non-crystalline Se-Ta-As-Te (35 at.% Ta, 15 at.% As and 13 at.% Te, balance Se) was studied in ML-r2SCAN+rVV10 (remark: a learned potential made the glass), where its Young's modulus equals 49 GPa.

Within ML-r2SCAN+rVV10, non-crystalline yttrium lanthanum oxide (Y0.65La0.35O1.5) (remark: a learned potential made the glass) is found to have a Young's modulus of 95 GPa.

amorphous Al55H37C8 at 2.079 g/cm³ was studied in ML-r2SCAN+rVV10 (remark: a learned potential made the glass), where its Young's modulus equals 93 GPa.

non-crystalline germanium lead oxide (Ge0.89Pb0.11O1.89) was studied in ML-r2SCAN+rVV10 (remark: a learned potential made the glass), where its Young's modulus equals 43 GPa.